## Ti4ON4H2 (Cmc21)
ML-r²SCAN+D4 results
predicted bandgap: 0.8 eV

## amorphous Mg49Si37Ta14 oxynitride with 8% N
ML-DFT-r2SCAN results
remark: a learned potential made the glass
predicted bandgap with tail states: 3.7 eV

## TaPt3 on c-BN(110)
ML-r²SCAN with HSE06 band edges results
remark: this method failed a lab check
Schottky barrier height for electrons: 3.1 eV

## KTaO3/AgTaO3 on PrScO3(001)
an ML model of a dielectric-dependent hybrid + SOC results
remark: this method failed a lab check
conduction band discontinuity ΔEc (positive if higher in the second layer): 0.1 eV

## HfGeF8 (Cmmm)
ML-DFT-HSE06 results
predicted bandgap: 7.8 eV

## CuGaGeS4 (I-4, #82)
ML-DFT-r2SCAN results
ΔEf: -0.6 eV atom⁻¹

## As (R-3m, #166), Si at infinite dilution
ML-r²SCAN+rVV10 results
solution energy referenced to the solute's elemental chemical potential: 0.4 eV

## Sc3O3(AsO4) (R3m), Co on Sc's site, in the growth that favours it most
ML-r²SCAN with HSE06 band edges results
remark: further charges may be stable
defect formation energy at mid-gap: 0.7 eV

## a-O94H6 (mass density 3.189 g cm⁻³)
ML-r²SCAN+rVV10 results
remark: a learned potential made the glass
modulus of elasticity: 324 GPa

## Pt (Fm-3m), dilute Si solute
ML-DFT-r2SCAN results
solution energy referenced to the solute's elemental chemical potential: -1.4 eV

## TaS2 contact on BeTe(110)
ML-DFT-r2SCAN results
interfacial energy: 0.4 J/m2

## TlV4Se5S3 (Cm, #8)
ML-DFT-HSE06 results
predicted bandgap: 0.4 eV

## brookite-type TiO2(001) with a Pt(111) overlayer
ML-r²SCAN+rVV10 with HSE06 band edges results
Schottky barrier height for electrons: 1.2 eV

## NbAl3 on GaAs(110)
ML-DFT-r2SCAN results
interfacial energy: 1.3 J/m2

## (110) SrGe2As3Pd surface (I4/mmm, #139)
ML-r²SCAN+rVV10 results
work function: 4.0 eV

## amorphous 52.8HfO2–20.1La2O3–21.4TiO2–5.7Al2O3 (mol%)
ML-r²SCAN+rVV10 results
remark: a learned potential made the glass
ΔEf: -3.7 eV atom⁻¹

## amorphous 57.3TiO2–17La2O3–25.7SiO2 (mol%)
ML-r²SCAN with HSE06's shift results
remark: a learned potential made the glass; this method failed a lab check
predicted Tauc-plot optical bandgap: 4.4 eV

## CsGaO2 (R-3m, #166), temperature: 300
ML-DFT-r2SCAN results
direction-averaged phonon thermal conductivity of the isotopically pure crystal at 300 K from the Boltzmann transport equation with r2SCAN: 4 W/m·K

## P-6m2 MoC(10-11)/Pca21 Bi2MoO6(100) junction
ML-r²SCAN+rVV10 results
remark: this method failed a lab check
work of separation: 2.3 J/m2

## amorphous Sb77Ti23 oxynitride with 26% N
ML-DFT-r2SCAN results
remark: a learned potential made the glass
formation energy E_f: -1.6 eV atom⁻¹

## SnC6P2H18Cl4 (P21/c), (101) surface
ML-r²SCAN+rVV10 results
specific surface energy: 0.1 J/m2

## (0001) ScAgGeSb2S6 surface (P3, #143), from the bulk band edges
ML-DFT-HSE06 results
E_vac − E_VBM: 5.7 eV

## Bi2Si3O9 (P63/m)
ML-DFT-r2SCAN results
remark: without LO-TO splitting
highest optical phonon frequency at Γ: 1084 cm⁻¹

## (001) Na2SnGeTe4 surface (C2/c, #15)
ML-r²SCAN+rVV10 results
E_vac − E_VBM: 4.5 eV

## C7H4Br2O2Ti (P21)
ML-r²SCAN+rVV10 results
elastic shear modulus: 6 GPa

## RbSc(SeO3)2 (R-3m, #166)
ML-DFT-HSE06 results
optical dielectric constant: 3.0

## (0001) FeCrF6 surface (R-3, #148)
ML-DFT-r2SCAN results
specific surface energy: 1.0 J/m2

## TiVO3 (R-3, #148), neutral Va_{V}, at the V-rich extreme
ML-r²SCAN+U results
formation energy: 2.1 eV

## amorphous Sb18Ge18Se64
ML-r²SCAN with HSE06's shift results
remark: a learned potential made the glass; this method failed a lab check
predicted Tauc-plot optical bandgap: 1.7 eV

## BeAlGaSiAs4 (I-4, #82)
ML-DD-r²SCANH with spin-orbit coupling results
predicted bandgap: 1.8 eV

## Imm2 Cu2GeTe3(010)/P-3m1 La2O2Se(0001)
ML-r²SCAN+rVV10 with HSE06 band edges results
remark: this method failed a lab check
Schottky barrier height for electrons: 2.2 eV

## Nb2WS6 (C2/m, #12)
ML-r²SCAN+rVV10 results
bulk modulus: 48 GPa